# Machine-learning estimates for materials that may not exist

Calculations on Co on Sn's site in SnBeTe2 (Pm) with an ML model of the study of a defect (r²SCAN+rVV10, against HSE06's band edges) (remark: further charges may be stable) yield an energy of formation of the defect with the Fermi energy at the gap centre, in the growth limit that favours it of 1.1 eV.
Calculations on a vacancy on the phosphorus sublattice in CaSiAsP (Cc, no. 9) (in the growth environment that most promotes this defect) with ML-r²SCAN with HSE06 band edges (remark: further charges may be stable) yield a defect formation energy at mid-gap of 2.0 eV.
With ML-r²SCAN with HSE06 band edges, we obtain for phosphorus-site carbon in MgCdSi2P4 (I-4, no. 82) (in the growth environment that most promotes this defect) (remark: further charges may be stable) a defect formation energy at mid-gap of 2.1 eV.
With ML-r²SCAN with HSE06 band edges, we obtain for sulfur-site germanium in Sr2P2S6 (P2_1/c, no. 14) (in the growth environment that most promotes this defect) (remark: further charges may be stable) a defect formation energy at mid-gap of 2.3 eV.